Learned estimates of DFT results for real and hypothetical materials (not simulated directly)

We ran an ML model of a dielectric-dependent hybrid with spin–orbit coupling on SrZr0.25Hf0.75O3/K0.5Ag0.5Nb0.75Sb0.25O3 on CaSn0.25Ti0.75O3(001) (remark: this method failed a lab check) and found that its hole barrier from the first layer into the second is -0.6 eV.

When Mg2ScSbO6 (R3) is calculated with ML-r2SCAN (remark: without LO-TO splitting), the top optical phonon is 713 cm-1.